Estimated by a model fitted to DFT

| crystal | space group | case | method | migration enthalpy [eV] |
|---|---|---|---|---|
| SiC | F-43m | interstitial Ta diffusion, 3C, charge +3 | surrogate HSE06 | 2.1 |